Machine-learning estimates, not calculations

At the ML-HSE06 level, an I_C substitution beside a Be atom occupying a Si site in 4H-SiC (remark: shallow levels aren't counted) shows a ε(+1/0) − E_V of 2.62 eV.
According to estimated HSE06, substitutional Nb on the Hf site immediately neighbouring Ta occupying one Hf site in polar orthorhombic HfO2 has a pair binding energy for a Fermi level at mid-gap of 0.04 eV.